# Estimates from a network trained on simulations

ML-r2SCAN and HSE06 gives Sm₃ZnGaS₇ [P6₃] a C13 of 45 GPa.
ML-r²SCAN predicts that Ca₂AuIr₄Ag₃ [P-4m2] has a C13 of 99 GPa.
ML-r2SCAN+rVV10 gives RbNaAgSb [P2₁/m] a C13 of 12 GPa.
ML-r²SCAN predicts that Mn₈Sb₁₆PdRu₇ [Pmn2₁] has a C13 of 61 GPa.
ML-r²SCAN gives Au₂Zn₂Sb [I4/mmm] a C13 of 82 GPa.
ML-r²SCAN gives Yb₂Eu₃Zr₁₀ [P4/nmm] a C13 of 37 GPa.
ML-r²SCAN predicts that Ba₂Sr₄YAg₂ [C2/m] has a C13 of 9 GPa.
ML-r²SCAN gives Ca₂La₃ScB₄Ru₂ [Cmcm] a C13 of 23 GPa.
ML-r²SCAN predicts that MgHfCuCo [P4mm] has a C13 of 67 GPa.
ML-r²SCAN gives Zr₇CrAg₂Rh₂ [Fmm2] a C13 of 87 GPa.
ML-r²SCAN predicts that SnCoSi [Pnma] has a C13 of 82 GPa.
ML-r²SCAN predicts that TmAgSnS₄ [Imma] has a C13 of 57 GPa.
ML-r2SCAN+U gives Sr3MnGe2O8 [P-3m1] a C13 of 53 GPa.
ML-r2SCAN+rVV10 gives Ba₆GeAl₂ [C2/m] a C13 of 7 GPa.
ML-r2SCAN+rVV10 gives HoIrSb [Pnma] a C13 of 98 GPa.
ML-r²SCAN gives LaSc2MgCo2 [P-3m1] a C13 of 34 GPa.